At the ML-DFT-r2SCAN level, Zr2RuPt (Fm-3m) shows a predicted bandgap energy of 0.00 eV.
At the ML-r²SCAN+rVV10 with HSE06 band edges level, monolayer WSSe (S side down) in contact with Y(0001) (remark: this method failed a lab check) shows a φ_Bn of 0.61 eV.
At the ML-DFT-r2SCAN level, PtSn13 (C2/m) shows a bare plasma frequency ω_pl of 3.85 eV.
At the ML-r²SCAN+rVV10 with HSE06 band edges level, a film of Sr3V2O8(0001) on monoclinic Ga2O3(100) shows a valence band offset of Sr3V2O8 with respect to Ga2O3 of 0.54 eV.
According to ML-HSE06 with spin–orbit coupling, the ZnSe1−xTex (x = 0.0625)/AlxGa1−xAs (x = 0.0625) interface grown on AlAs0.5P0.5(001) (remark: this method failed a lab check) has a valence band offset of ZnSe0.9375Te0.0625 with respect to Al0.0625Ga0.9375As of -0.74 eV.
According to ML-DFT-r2SCAN, Ge5C2F2 (P2_1/m) has a bare plasma frequency ω_pl of 1.46 eV.
At the ML-DFT-HSE06 level, C5H4BaN2O5 (P-1) shows a predicted bandgap energy of 4.79 eV.
According to ML-r²SCAN with HSE06 band edges, Ge replacing Sn in SrCaSn (Pnma) (in the growth that favours it most) (remark: further charges may be stable) has a formation energy for E_F in the middle of the band gap of 0.09 eV.
According to ML-HSE06 with spin-orbit coupling where it matters, over all directions, SrTiO2(TeO3) (P2_1) has an electron band mass of 2.12 m_0.
At the ML-DFT-r2SCAN level, the (001) face of NiCaCuInSi2 (Fmmm) shows a work function of 3.40 eV.
According to ML-DFT-r2SCAN, FeRh4BAl2 (P4/mmm) has a compression modulus of 230 GPa.
At the ML-DFT-r2SCAN level, Sc4As8Se3S12 (Pmm2) shows a bare plasma frequency ω_pl of 1.86 eV.
According to ML-r²SCAN with HSE06 band edges, N replacing O in Ge2SiO6 (C2/c) (in the growth that favours it most) (remark: further charges may be stable) has a formation energy for E_F in the middle of the band gap of 3.13 eV.
According to ML-r²SCAN+D3, As0.52Sb0.17Se0.31 glass (remark: a learned potential made the glass) has a formation energy of 0.03 eV atom⁻¹.
At the ML-DFT-r2SCAN level, PuHf4Ni5 (P-4c2) shows a compression modulus of 138 GPa.
At the ML-r²SCAN+rVV10 level, B-ended aluminium diboride-type HfB2(0001) with a Pt3Sn(111) overlayer (remark: this method failed a lab check) shows a work of separation of 3.55 J/m^2.
According to ML-HSE06 on a learned potential's paths, V_Ba migration in BaTa(PO4)2 (C2/m) (ion charge: 2, path: the easiest) has a migration barrier of 1.71 eV.
At the ML-r²SCAN+rVV10 level, Al0.43Zr0.37Ga0.14Hf0.06O1.715 glass (remark: a learned potential made the glass) shows a gravimetric density of 4.87 g/cm3.
According to ML-r²SCAN+rVV10 with HSE06 band edges, a film of BaZnO2(10-10) on KNdTe2(10-11) (remark: 4f levels left out) has a valence band offset of BaZnO2 with respect to KNdTe2 of -1.75 eV.
According to ML-r²SCAN+U, Sr3NiNb2O9 (P-3m1) has a predicted bandgap energy of 3.20 eV.
According to ML-HSE06 with spin–orbit coupling, the InxAl1−xAs (x = 0.0625)/In0.3125Ga0.6875Sb0.5P0.5 interface grown on Ge(110) (remark: this method failed a lab check) has a conduction band offset of In0.3125Ga0.6875Sb0.5P0.5 with respect to In0.0625Al0.9375As of -0.03 eV.
According to ML-r²SCAN+rVV10, quasi-harmonic to first order, CuGeON (Pmc2_1) has a direction-averaged linear expansion coefficient α_L(300 K) computed with the r2SCAN functional of 4.6 ppm/K.
According to ML-r²SCAN+rVV10, averaged at 300 K, Rb2Gd4O7 (P-31m) has an average effective mass of holes of 4.1 m_0.
At the ML-r²SCAN with HSE06 band edges level, CrSi on GaN(10-10) (remark: this method failed a lab check) shows a φ_Bn of 0.86 eV.